Estimates, from a fitted model

For each compound: ML-estimated lattice constant a [ångströms]; ML-estimated formation enthalpy [eV/atom]; ML-estimated melting point [K]; ML-estimated polycrystalline bulk modulus [GPa]
cubic Ni2Cr3Rb2O12 (P2_13, no. 198), 7.17, -1.76, 1152, 37.4
hexagonal Ru2TmBa3N9 (P6_3/mmc, no. 194), 6.166, -0.58, 1430, 91
tetragonal Sc2Cd3Cl12 (P4/mbm, no. 127), 8.34, -1.82, 767, 20.0
BaS4 (P63/mmc), 8.12, -1.08, 917, 24.0
hexagonal Sn6W6Pr (P6/mmm, no. 191), 6.64, -0.03, 1885, 144
Sr5Al0.5Ga4.5Pb (P-6m2), 6.53, -0.50, 1179, 37.3
cubic Ni0.2Cu0.8Al2O4 (Fd-3m, no. 227), 8.22, -2.74, 1828, 201
cubic HfO3 (Pm-3m, no. 221), 4.156, -2.77, 2030, 180